ML-r2SCAN with HSE06's shift predicts that melt-quenched amorphous GeAsCSe (atomic ratio Ge:As:C:Se = 6:27:22:45) (remark: a learned potential made the glass; this method failed a lab check) has a predicted Tauc gap of 1.73 eV.

ML-r2SCAN with HSE06 band edges predicts that Ge on P's site in Sn3P4 [P-43m] (in the growth that favours it most) (remark: further charges may be stable) has an energy of defect formation with the Fermi level at the gap centre of 0.94 eV.

ML-HSEsol gives La2Se3O10 [R3m] a ΔHf of -1.86 eV per atom.

ML-r2SCAN+rVV10 gives the Hf (0001)/h-BN monolayer junction an unrelaxed work of separation W_sep of 1.55 J m-2.